Sr2FeCrO5 (P3m1), at 300 K / ML-r2SCAN+U / isotopically pure lattice thermal conductivity 4 W m-1 K-1
amorphous Al<sub>2</sub>O<sub>3</sub> covered by Y<sub>3</sub>Ti, interfacial oxygen 2 nm⁻² / ML-r2SCAN meta-GGA (remark: a learned potential made the glass) / work of separation with slabs frozen at the interface geometry 3.9 J/m2
SrHCl bilayer / ML-r2SCAN+rVV10 (remark: this method failed a lab check) / energy per unit area required to separate the layers 0.37 J/m2
rock-salt CdO(100)/tetragonal BaMoO<sub>4</sub>(001) interface / ML-r2SCAN+rVV10 with HSE06 band edges / E<sub>v</sub>(CdO) - E<sub>v</sub>(BaMoO<sub>4</sub>) 2.0 eV
H<sub>2</sub>S<sub>3</sub>Si<sub>2</sub> (P6<sub>1</sub>) / ML-HSE06 hybrid DFT / estimated band gap E<sub>g</sub> 4.5 eV
BaO<sub>6</sub>YZn<sub>2</sub> (P2<sub>1</sub>/m) / ML-HSE06 hybrid DFT / estimated band gap E<sub>g</sub> 0.0 eV
In7Ga7B2N16 (Cm) / ML-r2SCAN meta-GGA / ΔH<sub>f</sub> -0.3 eV atom⁻¹
As<sub>4</sub>Cu<sub>6</sub>O<sub>12</sub>Zn<sub>3</sub> (R3) / ML-r2SCAN meta-GGA / static dielectric constant κ 9